Estimates for ideal, clean interfaces

## CaAg(111) [Cmcm] on Hf<sub>3</sub>Si<sub>2</sub>(110) [P4/mbm]
ML-r2SCAN+rVV10 results
work of separation (WoS): 2.27 J m-2

## ZrS<sub>3</sub>(001) [P2<sub>1</sub>/m] on BaMoO<sub>4</sub>(101) [I4<sub>1</sub>/a]
ML-r2SCAN+rVV10 results
work of separation (WoS): 0.3 J m-2

## YTaO<sub>4</sub>(001) [P2/c] on GdGaO<sub>3</sub>(100) [Pnma]
ML-r2SCAN+rVV10 results
work of separation (WoS): 1.97 J m-2

## P63/mcm Zr5Al3C(10-10) on P63/mmc Ta2GaC(0001)
ML-r2SCAN+rVV10 results
work of separation (WoS): 4.34 J m-2

## AuZn(110) [Pm-3m] on KErTe<sub>2</sub>(10-14) [R-3m]
ML-r2SCAN+rVV10 results
remark: this method failed a lab check: work of separation
work of separation (WoS): 0.92 J m-2

## Sc<sub>5</sub>Si<sub>3</sub>(10-10) [P6<sub>3</sub>/mcm] on KI(110) [Fm-3m]
ML-r2SCAN+rVV10 results
remark: this method failed a lab check: work of separation
work of separation (WoS): 0.56 J m-2

## LiZn(111) [Fd-3m] on PdCoO<sub>2</sub>(01-12) [R-3m]
ML-r2SCAN+rVV10 results
work of separation (WoS): 1.87 J m-2

## Fm-3m Au(111) on C2/m Sr2Ru3O10(100)
ML-r2SCAN+rVV10 results
work of separation (WoS): 0.66 J m-2

## KHoS<sub>2</sub>(0001) [R-3m] on SnF<sub>4</sub>(001) [I4/mmm]
ML-r2SCAN+rVV10 results
work of separation (WoS): 0.3 J m-2

## TiTe<sub>2</sub>(0001) [P-3m1] on SrAg<sub>5</sub>(10-10) [P6/mmm]
ML-r2SCAN+rVV10 results
work of separation (WoS): 1.24 J m-2

## Cu<sub>2</sub>HgSiS<sub>4</sub>(110) [Pmn2<sub>1</sub>] on Mg<sub>2</sub>SiO<sub>4</sub>(100) [Pnma]
ML-r2SCAN+rVV10 results
work of separation (WoS): 0.64 J m-2

## BaO(100) [Fm-3m] on KF(100) [Fm-3m]
ML-r2SCAN+rVV10 results
work of separation (WoS): 0.64 J m-2

## K(110)/ilmenite-type MgTiO<sub>3</sub>(10−14) stack
ML-r2SCAN+rVV10 results
remark: this method failed a lab check: a work of adhesion's change between two substrates
interfacial cleavage energy: 0.67 J m-2

## Nb(110)/orthorhombic perovskite-type NaTaO<sub>3</sub>(010) stack
ML-r2SCAN+rVV10 results
remark: this method failed a lab check: a work of adhesion's change between two substrates
interfacial cleavage energy: 1.07 J m-2

## SnS<sub>2</sub>(0001) [P-3m1] on CuGaS<sub>2</sub>(110) [I-42d]
ML-r2SCAN+rVV10 results
work of separation (WoS): 0.22 J m-2

## CsCuO(110) [Cmcm] on ZnTiO<sub>3</sub>(0001) [R-3]
ML-r2SCAN+rVV10 results
work of separation (WoS): 0.48 J m-2

## Pt<sub>2</sub>Ge(10-11) [P-62m] on RuSb<sub>2</sub>(010) [Pnnm]
ML-r2SCAN+rVV10 results
remark: this method failed a lab check: work of separation
work of separation (WoS): 2.14 J m-2

## Fm-3m PbSe(100) on F-43m CdSe(100)
ML-r2SCAN+rVV10 results
work of separation (WoS): 0.62 J m-2

## MnPt(001) [P4/mmm] on CdZnTe<sub>2</sub>(001) [P-4m2] [zincblende (100)]
ML-r2SCAN+rVV10 results
remark: this method failed a lab check: work of separation
work of separation (WoS): 1.73 J m-2

## P6/mmm ScB2(10-11) on Fm-3m ZrB12(111)
ML-r2SCAN+rVV10 results
work of separation (WoS): 4.28 J m-2

## Fm-3m PtSn2(110) on Pnma YScO3(001)
ML-r2SCAN+rVV10 results
remark: this method failed a lab check: work of separation
work of separation (WoS): 0.92 J m-2

## Pnma Nb2C(100) on Pna21 MgSiN2(010)
ML-r2SCAN+rVV10 results
remark: this method failed a lab check: work of separation
work of separation (WoS): 2.41 J m-2

## LaRh(010) [Cmcm] on Pt(111) [Fm-3m]
ML-r2SCAN+rVV10 results
work of separation (WoS): 3.53 J m-2

## Ta(110) [Im-3m] on Ta<sub>3</sub>Al<sub>2</sub>C(110) [P4<sub>1</sub>32]
ML-r2SCAN+rVV10 results
work of separation (WoS): 4.11 J m-2